Estimates, from a fitted model

Columns: ML-estimated band gap [eV]; ML-estimated shear modulus [GPa]; ML-estimated hardness [GPa]; ML-estimated average atomic volume [Å^3]; ML-estimated energy of formation [eV/atom]
BrHoO is 5.61, 28.4, 2.77, 19.86, -3.29
Rb4Sc2O5 is 4.17, 21.1, 2.76, 19.76, -2.58
Zn2SeSO7 is 5.22, 27.5, 3.92, 12.61, -1.52
CuH2IrO4 is 1.48, 33.4, 5.6, 9.36, -0.92
BaLi1.5Ag0.5GeS4 is 3.02, 21.2, 2.92, 22.7, -1.31
Ho0.54Dy0.46VO4 is 3.61, 52, 6.6, 13.36, -3.17
As11Nb3Si7Sr6 is 0.75, 37.4, 5.1, 23.3, -0.73
PRbSe10V2 is 1.16, 9.0, 1.49, 26.7, -0.55